La2O3 (space group P63mc), neutral O vacancy, O-rich; ML-r²SCAN; E_form 6.36 eV
ordered Al₀.₅Ga₀.₅Se₂ (space group P4₁32, cubic); ML-r²SCAN; modulus of elasticity in shear 17.5 GPa
Hf₅La₂Li₂N₁₂SnZn₂ (space group Pca2₁, orthorhombic); ML-r²SCAN; optical dielectric constant calculated with r2SCAN 7.66
Tm2W3O12 (space group Pba2); ML-r²SCAN; isotopically pure average lattice thermal conductivity at 300 K (r2SCAN, BTE) 1.21 W/m-K
La₃NTe₃ (space group Pnma, orthorhombic); ML-r²SCAN; effective mass of electrons 0.54 m_e
Cr₃MoS₈Te₂ (space group R3̄m, rhombohedral), (112̄3)-oriented surface; ML-r²SCAN; surface energy per unit area 0.42 J/m²
amorphous Hf–Al–Si–O–N (16.4 at.% Hf, 16 at.% Al, 5.7 at.% Si, 49.6 at.% O and 12.4 at.% N); ML-r²SCAN (remark: a learned potential made the glass); static relative permittivity ε_r 13.4
Sc3Zr on amorphous Al2O3; ML-r²SCAN (remark: a learned potential made the glass); unrelaxed work of separation 4.43 J/m²
In2AlN3 (space group Cmc21); ML-r2SCAN, quasi-harmonic to first order; mean linear thermal expansion coefficient at 300 K from r2SCAN 3.9 10⁻⁶/K
BaLa3Se4 (space group Cmmm), (111) surface; ML-r2SCAN+rVV10; surface energy per unit area 0.73 J/m²
amorphous Hf40Fe49P11; ML-r²SCAN (remark: a learned potential made the glass); mass density ρ_m 11.09 g/cc
La₅NSn₂Te (space group P4/mmm, tetragonal); ML-r2SCAN+rVV10; ΔH_f -1.23 eV atom⁻¹